Estimates for ideal, clean interfaces

Calculations on Im-3m Ta(100) grown on I4/mmm Y2BiO2(001) with ML-predicted r2SCAN+rVV10 yield an ideal work of separation of 2.9 J m-2.

With ML-predicted r2SCAN+rVV10, we obtain for Ga(010) on PtCoO2(01−12) (delafossite structure) (remark: this method has passed no lab check, and failed one on pairs that react) an ideal work of separation of 2.3 J m-2.